Estimated by a model fitted to DFT

compound & functional & remark & result \\
\hline
ThN(100) [Fm$\bar{3}$m]/NbC(100) [Fm$\bar{3}$m] interface & ML-estimated r2SCAN+rVV10 & - & work of separation per unit area 2.2 J/m^2 \\
P6/mmm NbAu2(11-20) on I41/a SrMoO4(001) & ML-estimated r2SCAN+rVV10 & this method failed a lab check: work of separation & work of separation per unit area 1.1 J/m^2 \\
ZrIr$_{3}$(111) [Pm$\bar{3}$m]/Al$_{5}$C$_{3}$N(0001) [P6$_{3}$/mmc] interface & ML-estimated r2SCAN+rVV10 & this method failed a lab check: work of separation & work of separation per unit area 2.4 J/m^2 \\
Ga$_{2}$Te$_{5}$(101) [I4/m]/InGaSb$_{2}$(100) [P$\bar{4}$m2] [zincblende (110)] interface & ML-estimated r2SCAN+rVV10 & - & work of separation per unit area 0.5 J/m^2 \\
Zr(0001)/antifluorite-type Li$_{2}$O(111) stack & ML-estimated r2SCAN+rVV10 & this method failed a lab check: a work of adhesion's change between two substrates & interface separation energy 0.9 J/m^2 \\
Ti$_{2}$O(0001) [P$\bar{3}$m1]/Si$_{3}$N$_{4}$(0001) [P6$_{3}$/m] interface & ML-estimated r2SCAN+rVV10 & this method failed a lab check: work of separation & work of separation per unit area 4.8 J/m^2 \\
P63/mmc Ti2AlC(0001) on Pna21 ZnGeN2(010) & ML-estimated r2SCAN+rVV10 & this method failed a lab check: work of separation & work of separation per unit area 3.9 J/m^2 \\
HgCdTe$_{2}$(100) [P$\bar{4}$m2] [zincblende (110)]/HgCdO$_{2}$(100) [C2/m] interface & ML-estimated r2SCAN+rVV10 & - & work of separation per unit area 0.7 J/m^2 \\
P-3m1 CaI2(0001) on Fm-3m Cs2TeBr6(111) & ML-estimated r2SCAN+rVV10 & - & work of separation per unit area 0.2 J/m^2 \\
Pnma PdSi(101) on I222 Ag2BaSnS4(010) & ML-estimated r2SCAN+rVV10 & this method failed a lab check: work of separation & work of separation per unit area 0.9 J/m^2 \\
Pm-3m PrHg(110) on Pnma TiB(001) & ML-estimated r2SCAN+rVV10 & - & work of separation per unit area 2.5 J/m^2 \\
YP(100) [Fm$\bar{3}$m]/NiAl(111) [Pm$\bar{3}$m] interface & ML-estimated r2SCAN+rVV10 & - & work of separation per unit area 2.1 J/m^2 \\
Imm2 Cu2GeTe3(121) on Pm-3m ThTe(111) & ML-estimated r2SCAN+rVV10 & - & work of separation per unit area 2.7 J/m^2 \\
SrSnO$_{3}$(010) [Pnma]/SrHfO$_{3}$(010) [Pnma] interface & ML-estimated r2SCAN+rVV10 & - & work of separation per unit area 3.2 J/m^2 \\
Pm-3m TbHg(111) on P63/mmc Ti3Al(0001) & ML-estimated r2SCAN+rVV10 & - & work of separation per unit area 2.8 J/m^2 \\
NiAl(110) [Pm$\bar{3}$m]/Tl(10$\bar{1}$0) [P6$_{3}$/mmc] interface & ML-estimated r2SCAN+rVV10 & - & work of separation per unit area 1.4 J/m^2 \\
CdZnTe$_{2}$(100) [P$\bar{4}$m2] [zincblende (110)]/LaP(100) [Fm$\bar{3}$m] interface & ML-estimated r2SCAN+rVV10 & - & work of separation per unit area 0.8 J/m^2 \\
ScS(100) [Fm$\bar{3}$m]/Nb$_{2}$Se$_{9}$(001) [P$\bar{1}$] interface & ML-estimated r2SCAN+rVV10 & this method failed a lab check: work of separation & work of separation per unit area 1.1 J/m^2 \\
ZrNi$_{3}$(0001) [P6$_{3}$/mmc]/W(111) [Im$\bar{3}$m] interface & ML-estimated r2SCAN+rVV10 & - & work of separation per unit area 4.3 J/m^2 \\
Sr(001)/orthorhombic perovskite-type YAlO$_{3}$(001) stack & ML-estimated r2SCAN+rVV10 & this method failed a lab check: a work of adhesion's change between two substrates & interface separation energy 0.9 J/m^2 \\
ZrN(100) [Fm$\bar{3}$m]/BeO$_{2}$H$_{2}$(001) [P2$_{1}$2$_{1}$2$_{1}$] interface & ML-estimated r2SCAN+rVV10 & this method failed a lab check: work of separation & work of separation per unit area 1.1 J/m^2 \\
I4/mmm Pt2Si(101) on P63/mmc Ta2GaC(0001) & ML-estimated r2SCAN+rVV10 & - & work of separation per unit area 4.2 J/m^2 \\
I41md NbAs(001) on I4/mcm W2B(001) & ML-estimated r2SCAN+rVV10 & - & work of separation per unit area 4.9 J/m^2 \\
MnAl(001) [P4/mmm]/AlInP$_{2}$(100) [P$\bar{4}$m2] [zincblende (110)] interface & ML-estimated r2SCAN+rVV10 & this method failed a lab check: work of separation & work of separation per unit area 2.3 J/m^2 \\
Zr(10$\bar{1}$1) [P6$_{3}$/mmc]/Nb$_{2}$C(100) [Pnma] interface & ML-estimated r2SCAN+rVV10 & - & work of separation per unit area 4.4 J/m^2 \\
NbPd$_{3}$(001) [I4/mmm]/CuSe$_{2}$(010) [Pnnm] interface & ML-estimated r2SCAN+rVV10 & - & work of separation per unit area 3 J/m^2 \\
Co$_{2}$Si(001) [Pnma]/AlPO$_{4}$(10$\bar{1}$0) [P3$_{1}$21] interface & ML-estimated r2SCAN+rVV10 & this method failed a lab check: work of separation & work of separation per unit area 0.9 J/m^2 \\